At the ML-r2SCAN meta-GGA level, the IrSn/AlN(000-1) interface shows an interface energy of 2.15 J m⁻². According to an ML model of a learned potential, non-crystalline Ga0.14Ge0.12Te0.74 has a mass density ρm of 5.36 g/cm³. At the ML-r2SCAN meta-GGA level, hexagonal Cu2RhTe (P-6m2) shows a Drude plasma frequency of 5.26 eV. At the ML-r²SCAN+rVV10 level, single-layer PdSe2 on a ZrC(100) electrode shows a rigid work of separation of 1.30 J m⁻². At the ML-r²SCAN with HSE06 band edges level, Mg substituting for Li (Mg(Li)) in monoclinic LiBa2ReN4 (P21/m) (growth conditions giving the lowest defect formation energy) (remark: further charges may be stable) shows an energy of defect formation with the Fermi level at the gap centre of -0.91 eV. At the ML-r2SCAN meta-GGA level, tetragonal Y3ZrZn4 (P4mm) shows a predicted electronic band gap of 0.00 eV. According to ML-r2SCAN meta-GGA, the amorphous SiO2–MgTi interface (remark: a learned potential made the glass; this method failed a lab check) has a gate electrode EWF of 3.39 eV. According to ML-r2SCAN meta-GGA, monoclinic Sr2Ta2O7 (P21) (temperature: 300) has an isotopically pure average lattice thermal conductivity at 300 K (r2SCAN, BTE) of 2.42 W/(m K). According to ML-HSE06+SOC, the Si0.09375Ge0.84375Sn0.0625–GaP1−xSbx (x = 0.6875) heterointerface, strained to Si0.25Ge0.75 (001) (remark: this method failed a lab check) has an electron barrier from Si0.09375Ge0.84375Sn0.0625 into GaP0.3125Sb0.6875 of 0.13 eV. At the ML-RPBE level, a tetragonal SrCu4Ba2(1 0 0) slab (I4/mcm) shows an E_ads of OOH (RPBE) of 1.47 eV. At the ML-r2SCAN meta-GGA level, Sc2Zn2In2SiAu (P-4m2) shows a K0 of 90 GPa. At the ML-r2SCAN meta-GGA level, orthorhombic ZnPtPd (Immm) shows an E_f of -0.42 eV per atom.